Estimated by a model fitted to DFT

We ran ML-predicted r2SCAN on interstitial Sr atoms with charge +2 in ZrO2 in P42/nmc (tetragonal) and found that its long-range migration barrier is 1.72 eV.

When mobile interstitial W in charge state +4 in HfO2 in Pca21 (polar orthorhombic) is calculated with ML-predicted r2SCAN, the diffusion barrier is 2.7 eV.

When Ge_int [+4] in ZnS in F-43m (zinc-blende) is calculated with ML-predicted HSE06, the migration energy is 1.92 eV.

When the -2 state of W_Si + V_Si complex in SiC in P63mc (4H) is calculated with estimated HSE06, the migration barrier is 4.01 eV.

When Se_O with a neighbouring V_O with charge -2 in θ-Al2O3 is calculated with surrogate r2SCAN, the migration enthalpy is 4.54 eV.

We ran ML-predicted HSE06 on interstitially diffusing As with charge -1 in TiO2 (anatase) and found that its migration barrier is 1.25 eV.